Surrogate-model predictions

BP(110) (F-43m) on GaSe(0001) (P-6m2) by ML-r2SCAN+rVV10 → separation work 0.3 J m⁻²